{"compound": "monoclinic Ba1 F20 Nb6 Sr2", "space_group": "P2_1/m, No. 11", "method": "ML-DD-r²SCANH with spin-orbit coupling", "predicted VBM–CBM gap [eV]": 3.43}
{"compound": "rhombohedral La4 S3", "space_group": "R-3m, No. 166", "method": "ML-HSE06", "predicted VBM–CBM gap [eV]": 0.00}